# Learned estimates of DFT results (not first-principles results)

With ML-r2SCAN+rVV10 and r2SCAN, we obtain for PbSn$_{3}$O$_{4}$ (P1) a C$_{44}$ of 19.0 GPa. With ML-r2SCAN, we obtain for Al$_{5}$Rh$_{6}$Ru (Cmmm) a C$_{44}$ of 125.0 GPa. With ML-r2SCAN, we obtain for GaCo$_{3}$Ca$_{4}$ (P4/mmm) a C$_{44}$ of 26.4 GPa. Calculations on Zr2V3Cu (R-3m) with ML-r2SCAN yield a C$_{44}$ of 39.9 GPa.